Machine-learning estimates, not calculations

FeP2(010) deposited on BeSiN2(010) | estimated r²SCAN+rVV10 | work per unit area to separate the interface into two free surfaces 2.4 J m-2